Machine-learning estimates, not calculations

According to surrogate r2SCAN+rVV10, tetragonal Na2HgO2 (001) on an orthorhombic Sr3GeO (010) substrate has a work of separation of 0.69 J/m².
At the surrogate r2SCAN+rVV10 level, cubic barium magnesium tungstate (100) on a triclinic Nb2Se9 (001) substrate shows a work of separation of 0.56 J/m².
According to surrogate r2SCAN+rVV10, the Zr-terminated zirconium tin carbide (0001)/titanium aluminide (101) interface (remark: this method has passed no lab check, and failed one on pairs that react) has a work of separation of 3.63 J/m².
According to surrogate r2SCAN+rVV10, orthorhombic Sr2PdO3 (001) on a trigonal tin diselenide (0001) substrate has a work of separation of 0.53 J/m².
At the surrogate r2SCAN+rVV10 level, Fd-3m MgIn2S4(100) on I4/mmm Sr4As2O(001) shows a work of separation of 1.01 J/m².
At the surrogate r2SCAN+rVV10 level, Fm-3m Cs2ZrCl6(100) on R-3c LaAlO3(01-12) shows a work of separation of 0.63 J/m².
At the surrogate r2SCAN+rVV10 level, I4/mmm Pt2Si(100) on P63/mmc AgCoO2(10-10) (remark: this method failed a lab check: work of separation) shows a work of separation of 1.96 J/m².
At the surrogate r2SCAN+rVV10 level, tetragonal tungsten disilicide (101) on a hexagonal LaZn5 (0001) substrate shows a work of separation of 2.62 J/m².
At the surrogate r2SCAN+rVV10 level, cubic calcium (111) on a hexagonal chromium aluminum carbide (0001) substrate shows a work of separation of 2.47 J/m².
At the surrogate r2SCAN+rVV10 level, orthorhombic tungsten diphosphide (010) on a trigonal ditantalum nitride (10-10) substrate shows a work of separation of 2.99 J/m².
At the surrogate r2SCAN+rVV10 level, Fm-3m Al(100) on Fm-3m Au(100) shows a work of separation of 3.13 J/m².
According to surrogate r2SCAN+rVV10, hexagonal YCo5 (0001) on a cubic germanium telluride (110) substrate (remark: this method failed a lab check: work of separation) has a work of separation of 2.31 J/m².
According to surrogate r2SCAN+rVV10, cubic palladium (110) on an orthorhombic lanthanum yttrium oxide (001) substrate (remark: this method failed a lab check: work of separation) has a work of separation of 1.69 J/m².
According to surrogate r2SCAN+rVV10, titanium disilicide (021) (Cmcm) on a trigonal CaZn2P2 (0001) substrate (remark: this method failed a lab check: work of separation) has a work of separation of 1.14 J/m².
At the surrogate r2SCAN+rVV10 level, tetragonal Zr2Ni (211) on a hexagonal NbAu2 (10-11) substrate shows a work of separation of 4.02 J/m².
At the surrogate r2SCAN+rVV10 level, cubic LaZn (110) on a monoclinic HZO (001) [ferroelectric hafnia (100)] substrate (remark: this method failed a lab check: work of separation) shows a work of separation of 1.68 J/m².
At the surrogate r2SCAN+rVV10 level, orthorhombic Zr2Se (100) on a cubic nickel monoaluminide (111) substrate shows a work of separation of 2.4 J/m².
According to surrogate r2SCAN+rVV10, cubic Pd3Sn (111) on a cubic iridium (100) substrate has a work of separation of 4.05 J/m².
At the surrogate r2SCAN+rVV10 level, trigonal Co2AlSi2 (0001) on a monoclinic praseodymium niobate (22-1) substrate (remark: this method failed a lab check: work of separation) shows a work of separation of 1.42 J/m².
According to surrogate r2SCAN+rVV10, tetragonal tantalum arsenide (101) on an orthorhombic dimolybdenum carbide (101) substrate has a work of separation of 4.02 J/m².
According to surrogate r2SCAN+rVV10, tetragonal Ba4Sb2O (101) on a cubic rubidium sulfide (111) substrate has a work of separation of 0.5 J/m².
At the surrogate r2SCAN+rVV10 level, orthorhombic Y4C5 (100) on a hexagonal lutetium (10-11) substrate shows a work of separation of 2.29 J/m².
At the surrogate r2SCAN+rVV10 level, the niobium pentoxide (111)/thallium (0001) interface (remark: this method failed a lab check: a work of adhesion's change between two substrates) shows a work of separation of 0.51 J/m².
According to surrogate r2SCAN+rVV10, rhombohedral Pt3Te4 (0001) on a tetragonal indium (101) substrate has a work of separation of 0.68 J/m².
According to surrogate r2SCAN+rVV10, orthorhombic SrNbO3 (010) on a tetragonal lanthanum fluorosulfide (001) substrate (remark: this method failed a lab check: work of separation) has a work of separation of 1.58 J/m².
According to surrogate r2SCAN+rVV10, hexagonal Hf5Si3 (10-10) on a cubic NdPt2 (100) substrate has a work of separation of 3.82 J/m².
At the surrogate r2SCAN+rVV10 level, Pm-3m RuAl(111) on P-6m2 MoC(10-10) shows a work of separation of 4.83 J/m².
According to surrogate r2SCAN+rVV10, Pa-3 CuS2(110) on Pm-3m KTaO3(110) (remark: this method failed a lab check: work of separation) has a work of separation of 1.03 J/m².
At the surrogate r2SCAN+rVV10 level, hexagonal LaGa2 (10-12) on an orthorhombic molybdenum digermanide (001) substrate shows a work of separation of 2.47 J/m².
According to surrogate r2SCAN+rVV10, Pm-3m CoGa(110) on P63mc GaN(11-20) (remark: this method failed a lab check: work of separation) has a work of separation of 1.55 J/m².
At the surrogate r2SCAN+rVV10 level, Pm-3m Ti3AlN(110) on Pmmn Cu3Ge(100) shows a work of separation of 3.69 J/m².
According to surrogate r2SCAN+rVV10, orthorhombic magnesium germanium nitride (010) on an orthorhombic TiP2S6 (100) substrate has a work of separation of 0.43 J/m².